Machine-learning estimates, not calculations

compound, functional, remark, ideal work of separation [J m⁻²]
Fm3̄m Ir(100)/Pm3̄n Nb₃Te(110) interface, surrogate r2SCAN+rVV10, -, 6.2
Fm3̄m Co₂MnGa(100)/Pmc2₁ InGaN₂(100) [wurtzite (11-20)] interface, surrogate r2SCAN+rVV10, this method failed a lab check: work of separation, 3.1
P63/mmc Ti3Al(10-10) on P-6m2 MoC(10-10), surrogate r2SCAN+rVV10, -, 5.4
P4/mmm MnGa(001)/R3̄m CdCl₂(0001) interface, surrogate r2SCAN+rVV10, this method failed a lab check: work of separation, 0.5
Pm-3m TlCl(110) on R3c BiAlO3(11-20), surrogate r2SCAN+rVV10, -, 0.8
P6₃/mmc WB₂(0001)/R3̄c LaAlO₃(112̄0) interface, surrogate r2SCAN+rVV10, this method failed a lab check: work of separation, 1.9
N-terminated Ti₃AlN(111) (antiperovskite structure)/Al(111) interface, surrogate r2SCAN+rVV10, "this method has passed no lab check, and failed one on pairs that react", 2.3
P6₃/mmc Mg(0001)/Fm3̄m ScSe(100) interface, surrogate r2SCAN+rVV10, -, 0.8
R3̄m Bi(011̄2)/Fm3̄m DyH₂(110) interface, surrogate r2SCAN+rVV10, -, 1
P2₁/m MoTe₂(001)/Fm3̄m YH₂(111) interface, surrogate r2SCAN+rVV10, -, 1.3
Cmcm NiB(111)/Pm3̄m CoAl(110) interface, surrogate r2SCAN+rVV10, -, 4.1
I4₁/amd LuPO₄(110)/P3₁21 GeO₂(101̄0) interface, surrogate r2SCAN+rVV10, -, 1.4